A fitted model's guesses for known or invented materials (not first-principles results):

Task: estimate the ML-r2SCAN+rVV10 result for Bi9Yb3Te2Se6S8Cl4 [P-1, No. 2] (remark: without LO-TO splitting).
Answer: top optical phonon 288 cm⁻¹